Machine-learning estimates, not calculations

Compound, Symmetry, System, Theory, Remark, Result
hexagonal La2O3, -, Ti_La-H_i pair, ML-HSE06, shallow levels aren't counted, transition level above valence band (-1/-2) 4.69 eV
α-quartz SiO2, -, one Na atom in an interstitial position next to the F-on-O substitution, estimated HSE06, -, binding energy in the neutral charge state 4.2 eV
monoclinic HfO2, -, Cr interstitial immediately neighbouring In substituting for Hf, estimated HSE06, -, binding energy of the pair in charge state -1 0.26 eV
YF3, Pnma, "La migration by the interstitial mechanism, orthorhombic, charge +3", ML-estimated r2SCAN, -, hopping barrier for long-range diffusion 1.98 eV
α-Al2O3, -, N on O's site next to Sc on Al's site, ML-predicted HSE06, -, binding energy of the pair in charge state -1 -0.04 eV
β-Ga2O3, -, "O vacancy next to an extra, interstitial F atom", surrogate HSE06, shallow levels aren't counted, thermodynamic +1/-1 level above the valence band 3.46 eV
4H-SiC, -, Cr_i interstitial beside a Pd_Si substitution, ML-HSE06, -, "binding energy, neutral complex from neutral partners 3.27 eV"
rock-salt MgO, -, Hf-on-Mg substitution as a nearest neighbour of the Be-on-Mg substitution, ML-predicted HSE06, -, binding energy associated with Be_Mg(-1) + Hf_Mg(0) → Be_Mg–Hf_Mg(-1) 0.87 eV
zinc-blende GaAs, -, nearest-neighbor pair of tellurium replacing an arsenic atom and a Ca_Ga substitution, estimated HSE06, -, binding energy (positive if they attract) (between neutral defects) 1.78 eV
rutile SnO2, -, H_i defect as a nearest neighbour of substitutional Si on the Sn site, ML-estimated HSE06, -, stabilization energy of the pair in Si_Sn(+1) + H_i(+1) → Si_Sn–H_i(+2) 0.03 eV
diamond, -, interstitial Co atom directly beside a single N interstitial, ML-HSE06, -, stabilization energy of the pair in Co_i(+1) + N_i(-1) → Co_i–N_i(0) 3.32 eV
rhombohedral LaAlO3, -, nearest-neighbor pair of Sn on the La site and a La_O substitution, ML-estimated HSE06, -, binding energy (Fermi level at mid-gap) 1.21 eV
wurtzite GaN, -, F at an interstitial site paired with Re occupying one Ga site at nearest-neighbour distance, ML-HSE06, shallow levels aren't counted, CBM-referenced depth of ε(+2/+1) 2.12 eV
zircon-type ZrSiO4, -, substitutional Mg on the Zr sublattice beside Ge replacing a Si atom, ML-estimated HSE06, -, binding energy with pair and constituents neutral 0.19 eV
germanium, -, nearest-neighbour pair of Zn at a site normally held by Ge and Al on the Ge sublattice, ML-estimated HSE06, shallow levels aren't counted, ε(-2/-3) referenced to the valence band edge 0.52 eV
zinc-blende InP, -, interstitial F next to interstitial Li, estimated HSE06, -, binding energy for F_i(+1) + Li_i(+1) → F_i–Li_i(+2) -0.05 eV
AlN, P63mc, "arsenic migration by the interstitial mechanism, wurtzite, charge +1", ML-predicted r2SCAN, -, activation energy for migration 1.13 eV
β-Si3N4, P63/m, Si at a site normally held by N as a nearest neighbour of Se on the N sublattice, ML-estimated HSE06, shallow levels aren't counted, "+2/0 level, VBM-referenced 2.62 eV"
zinc-blende AlAs, F-43m, C_As-La_Al complex, surrogate HSE06, -, "binding energy, neutral complex from neutral partners 0.46 eV"
zinc-blende ZnTe, -, complex of substitutional Ga on the Te site and the F-on-Te substitution at nearest-neighbour separation, ML-estimated HSE06, -, fixed-charge binding energy for F_Te(0) + Ga_Te(-1) → F_Te–Ga_Te(-1) 0.42 eV
sinoite (Si2N2O), -, Ca atom occupying a Si site next to an O atom occupying a Si site, ML-predicted HSE06, shallow levels aren't counted, transition level above valence band (+1/0) 1.08 eV
HfZrO4, Pc, "Br at a site normally held by O as a nearest neighbour of substitutional Y on the Zr site, an ordered alloy", ML-estimated HSE06, shallow levels aren't counted, ε(0/-2) referenced to the valence band edge 5.1 eV
InGaZnO₄, P2/m, "defect pair of interstitial vanadium and indium-site germanium, chemically ordered alloy", estimated HSE06, -, binding energy (positive if they attract) (Ge_In(+1) + vanadium_i(+3) → Ge_In–vanadium_i(+4)) -0.73 eV
diamond cubic Si, -, arsenic replacing a silicon atom next to a Li_i interstitial, ML-estimated HSE06, -, binding energy (positive if they attract) (between neutral defects) 0.04 eV
rutile TiO2, P42/mnm, Zr_Ti-V_Ti complex, ML-predicted HSE06, shallow levels aren't counted, transition level for 0/-4 relative to the VBM 1.08 eV
bixbyite In2O3, -, one Ca atom in place of a host In atom adjacent to a vacant In site, ML-estimated HSE06, -, binding energy in the neutral charge state 1.42 eV
litharge-type SnO, -, "Pt interstitial, q = +1", ML-predicted HSE06, -, activation energy for migration 0.88 eV
GaSb, -, "+2 state of Nb interstitial, zinc-blende", surrogate HSE06, -, rate-limiting migration barrier 1.62 eV
Y2O3, Ia-3, "0 state of the S_O-V_O pair, bixbyite", ML-estimated r2SCAN, -, migration energy 2.8 eV